Surrogate-model predictions

Task: estimate the ML-predicted HSE06 result for substitutional Ca on the In site directly beside one Ti atom in place of a host In atom in bixbyite In2O3 [Ia-3].
Answer: pair binding energy at total charge +2 0.08 eV

Q: What does estimated HSE06 give for Be on Hf's site next to interstitial H in baddeleyite-type HfO2?
A: The energy lowering upon pairing, Be_Hf(0) + H_i(+1) → Be_Hf–H_i(+1) is 1.01 eV.